Machine-learning estimates for possibly hypothetical materials.

Within ML-r2SCAN+U, the (101) surface of TiHfNiO5 (Pnma) is found to have an IP of 6.4 eV.

Within ML-r²SCAN, HfNd2BO2N3 (Pnma) (at 300 K) is found to have an isotope-pure lattice thermal conductivity (LTC) of 4 W/(m·K).

Within ML-r²SCAN, HfLi2O3 (C2/m) is found to have an orientation-averaged linear expansion coefficient α(300 K) of 19 ×10⁻⁶ K⁻¹.

Within ML-r²SCAN, the (11-23) surface of Pd2Fe4SSe5 (P-6m2) is found to have an E_surf of 0.4 J/m2.

the In0.9375Al0.0625As0.875Sb0.125/AlAs heterojunction on GaSb(001) was studied in ML-HSE06 + spin-orbit coupling (remark: this method failed a lab check), where its E_v(In0.9375Al0.0625As0.875Sb0.125) - E_v(AlAs) equals 0.3 eV.

Co4Al9Nb16Zr9 (Imm2) was studied in ML-r²SCAN, where its estimated E_g equals 0.0 eV.

Ge3Au3In (Cm) was studied in ML-r²SCAN, where its electrical resistivity at 300 K equals 38 μΩ·cm.

The (10-1) surface of Bi2O3 (P21/m) (from the bulk band edges) was studied in ML-r2SCAN+rVV10, where its IP equals 5.1 eV.